Calculated results with some random noise added

C on O's site next to Y on Hf's site in HfO2 (Pca21) was studied in approximate HSE06, where its binding energy associated with C_O(-1) + Y_Hf(-1) → C_O–Y_Hf(-2) equals -0.48 eV.

Within approximate HSE06, Al at a site normally held by Ga in the first coordination shell of substitutional C on the N site in wurtzite GaN (P63mc) (remark: the host may rearrange around C_N(+3)) is found to have a complex binding energy for total charge +3 of -0.22 eV.

Within approximate HSE06, a complex of C at a P site and Zn at an In site in zinc-blende InP is found to have a binding energy of the -2 complex of -0.25 eV.

Within approximate HSE06, the V_S-H_i pair in bulk 2H-WS2 is found to have a pair binding energy at total charge -1 of 1.97 eV.

Within approximate HSE06, Mg substituting for Si and a single Mg atom replacing Si on neighbouring sites in α-quartz SiO2 (remark: Mg_Si–Mg_Si can rearrange into a lower defect; the host may rearrange around Mg_Si(0)) is found to have a binding energy for Mg_Si(0) + Mg_Si(0) → Mg_Si–Mg_Si(0) of 4.27 eV.

Within approximate HSE06, the In_Zn-V_Zn pair in wurtzite ZnO is found to have a binding energy with the Fermi level at mid-gap of 1.17 eV.

One Si atom in place of a host Ga atom and a single Sn atom replacing Ga on neighbouring sites in InGaZnO4 (P2/m) (an ordered alloy) was studied in approximate HSE06, where its charge-conserving binding energy for Si_Ga(+1) + Sn_Ga(+1) → Si_Ga–Sn_Ga(+2) equals -0.59 eV.

A complex of a Hf atom occupying an Y site and the O vacancy in bixbyite Y2O3 was studied in approximate HSE06, where its binding energy of the pair in charge state 0 equals -0.1 eV.

Within approximate HSE06, the F_O-F_O pair in rock-salt MgO is found to have a binding energy in the neutral charge state of 0.64 eV.

The C_Si-Ge_Si complex in diamond cubic Si (Fd-3m) was studied in approximate HSE06, where its binding energy for E_F pinned at the valence band's top equals -0.24 eV.

Within approximate HSE06, substitutional aluminum on the boron sublattice paired with a missing boron atom in bulk hexagonal BN (remark: Al_B–v_B(-3) has rearranged away from the named sites; Al_B–v_B(-3) may not be converged; v_B(-3) may not be converged; v_B can rearrange into a lower defect) is found to have a complex binding energy for total charge -3 of 1.65 eV.

Mg in place of one Al atom paired with interstitial H in θ-Al2O3 was studied in approximate HSE06, where its defect-pair binding energy for Mg_Al(-1) + H_i(+1) → Mg_Al–H_i(0) equals 0.53 eV.

Within approximate HSE06, Li at an interstitial site with the Zn_Ga substitutional defect as its nearest neighbour in cubic GaAs is found to have a binding energy (attraction positive) for Zn_Ga(-1) + Li_i(+1) → Zn_Ga–Li_i(0) of 0.4 eV.

Within approximate HSE06, N occupying one O site and N on the O sublattice side by side in Hf0.5Zr0.5O2 in hafnia's polar orthorhombic form, with Hf and Zr in alternate (001) planes is found to have a binding energy associated with N_O(0) + N_O(+1) → N_O–N_O(+1) of 2.49 eV.

The Zn_Ga-H_i complex in β-Ga2O3 (C2/m) was studied in approximate HSE06, where its binding energy at E_F = mid-gap equals 0.81 eV.

The Mg_Zr-Sr_Zr pair in monoclinic ZrO2 was studied in approximate HSE06, where its complex binding energy, Mg_Zr(-2) + Sr_Zr(-2) → Mg_Zr–Sr_Zr(-4) equals -0.25 eV.

Within approximate HSE06, the C_N substitutional defect and Sc at a site normally held by Al side by side in wurtzite AlN is found to have a binding energy with pair and constituents neutral of 0.63 eV.

A single Se vacancy paired with an empty W lattice site at nearest-neighbour distance in 2H-WSe2 was studied in approximate HSE06 (remark: v_Se–v_W(-3) may not be converged), where its binding energy (positive if they attract) (v_Se(-1) + v_W(-2) → v_Se–v_W(-3)) equals 2.14 eV.

Within approximate HSE06, O on C's site next to O on C's site in 4H-SiC (remark: O_C–O_C(+4) may not be converged) is found to have a fixed-charge binding energy for O_C(+2) + O_C(+2) → O_C–O_C(+4) of -1.61 eV.

Si on N's site next to Ti on Si's site in β-Si3N4 was studied in approximate HSE06, where its binding energy (positive if they attract) (Si_N(+2) + Ti_Si(0) → Si_N–Ti_Si(+2)) equals 1.65 eV.

Within approximate HSE06, the O monovacancy as a nearest neighbour of a single Hf vacancy in hafnon (HfSiO4) is found to have an association energy for v_Hf(-2) + v_O(+2) → v_Hf–v_O(0) of 2.98 eV.

A complex of the H interstitial and Be occupying one B site at nearest-neighbour separation in c-BAs was studied in approximate HSE06, where its binding energy with the Fermi level at the valence band's top equals 1.14 eV.

Within approximate HSE06, the V_Al-H_i complex in zinc-blende AlAs (remark: v_Al–H_i can rearrange into a lower defect; v_Al can rearrange into a lower defect) is found to have a fixed-charge binding energy for v_Al(-1) + H_i(+1) → v_Al–H_i(0) of 2.17 eV.